Surrogate-model predictions

- crystalline InGaZnO4, with Ga and Zn ordered in rows, substitutional Sc on the Zn site directly beside the Ga vacancy: ML-estimated HSE06 (remark: shallow levels aren't counted) ε(-1/-2) referenced to the valence band edge 1.33 eV
- α-quartz SiO2, Zn_Si substitutional defect in the first coordination shell of an extra Be atom between lattice sites: estimated HSE06 (remark: shallow levels aren't counted) thermodynamic charge transition level (0/-1) from the valence band 6.3 eV